Estimates, from a fitted model

Columns: ML-estimated index n; ML-estimated E_g [eV]
Zn₂NiSe₃ is 2.8 1.28
TbHS₂O₈ is 1.6 7.45
SiIrSe₄ is 3.6 1.21
Cd4Fe6SO12 is 2.1 1.91
Ca2MgV2(H2O5)2 is 1.8 3.46
Sr₂P₂H₄O₉ is 1.6 7.29
Cs₅MoBr₃O₁₃ is 1.7 3.94
Al₃Cs₃F₁₃InO is 1.5 7.13
HfH₈N₂Cl₆ is 1.7 5.05
Fe₂CuSeCl₂O₅ is 2.1 2.09
Mn2Hg2H2S2O11 is 1.8 3.65
CaSO₃ (P2₁/m, No. 11) is 1.7 5.92
CsCl₀.₃I₀.₇ is 1.8 6.32
MgNb₂Se₄ (Pnnm, No. 58) is 4.1 0.87
CsNbCl₆ is 1.9 2.90
TaAs₃S₄ is 3.0 1.47
ScP₄NO₁₀ is 1.6 5.99
Al₂Ba₃O₆ is 1.8 5.33
TlEuSe₂ is 2.8 1.06
HoNdO₃ is 2.1 5.35
LiPC₂N₂ is 1.8 5.55
Ba₃Ga₂Si₃O₁₂ is 1.7 5.59
K₂Br₀.₅H₄.₅F₇ is 1.3 7.09
Li₆Yb₂EuSe₃O₁₆ is 1.7 3.41